Rough figures, taken from calculations and perturbed at random.

Here the energy change on moving the impurity from the main interface site to a substitutional site in the first germanium atomic layer for Zn in place of Ge or Si at the interface of Ge on Si(110) (1.59×10¹⁴ per cm²) is given by approximate r2SCAN as 0.1 eV.
Next is substitutional As on the N site neighboring the Ga vacancy (AsN–VGa) in wurtzite GaN (remark: As_N–v_Ga(0) can rearrange into a lower defect; As_N–v_Ga can rearrange into a lower defect), where approximate HSE06 puts the association energy for Fermi level at the valence band maximum (positive if bound) at about 2.92 eV.
Using approximate r2SCAN, we find that the lowest energy found relative to the nearest-neighbour configuration for defects 4.52 Å apart in charge state +1 for a Bi substitutional neighboring a Ge substitutional (BiSi–GeSi) in diamond cubic Si (Fd-3m) is about -0.18 eV.
Question: For substitutional Lu on the Hf site neighboring substitutional Ti on the Hf site (LuHf–TiHf) in m-HfO2, what is the association energy for (Lu_Hf–Ti_Hf)[+] formed from Lu_Hf[0] + Ti_Hf[+] (positive if bound) in approximate PBE0? Answer: about -0.36 eV.
We report the approximate HSE06 association energy for neutral pair from neutral constituents (positive if bound) for substitutional Zn on the Ga site neighboring interstitial H (Zn_Ga–H_i) in beta-Ga2O3 (C2/m) as 4.04 eV.
Next is C_i migration in zincblende InP (2+ charge state), where approximate HSE06 puts the 3D migration barrier at 1.3 eV.
The free energy of grain boundary segregation obtained with approximate r2SCAN for Bi in Ti at 450 K is about -0.31 eV.
For the 3D migration barrier for Ti_i migration in zincblende ZnS (2+ charge state, unpaired electrons: 2), the approximate HSE06 value is 1.0 eV.
In approximate r2SCAN+rVV10, the interface separation energy associated with P-62m Pd2Si(11-21) on top of Pm-3m SrMg(100) is 2.1 J/m^2.
Within the approximate r2SCAN approximation, the segregation energy at the most favourable site for Co alloyed with Mg (T = 400 K) takes the value about -1.2 eV.
For the Zr–vacancy pair moving on the Sc sublattice in bixbyite Sc2O3 (2- charge state), we find the approximate HSE06 3D migration barrier to be about 3.22 eV.
Approximate HSE06 predicts the (3+/2+) thermodynamic transition level above the valence band edge for substitutional Mo on the In site neighboring substitutional Zr on the In site (MoIn–ZrIn) in cubic In2O3 to be 1.8 eV.
[approximate r2SCAN] The lowest energy found relative to the nearest-neighbour configuration for defects 4.35 Å apart in charge state 0 for substitutional F on the O site neighboring substitutional Y on the Hf site (FO–YHf) in zircon-type HfSiO4 is 0.30 eV.
Q: What is the approximate HSE06 energy of an interstitial in Si0.5Ge0.5 away from the interface, relative to the main interface site for F as an interstitial at the interface of Si0.5Ge0.5 on Si(111) (1.95×10¹⁴ per cm²) (remark: the alloy is an ordered stand-in)? A: about 0.1 eV.
For reference, the approximate HSE06 association energy for neutral pair from neutral constituents (positive if bound) for substitutional F on the O site neighboring interstitial H (F_O–H_i) in α-Al2O3 (R-3c) is about 3.8 eV.
In approximate r2SCAN, the 3D migration barrier associated with Ag migration by the vacancy mechanism in Au (Fm-3m, fcc, on Au's site, paired with a vacancy of Au) is 0.1 eV.
The approximate HSE06 with spin–orbit coupling result for the CBO (second layer − the first layer) of the GaAs0.5625P0.4375/AlAs0.0625P0.9375 heterojunction, coherently strained to (110)-oriented AlAs0.25P0.75 is about -0.72 eV.
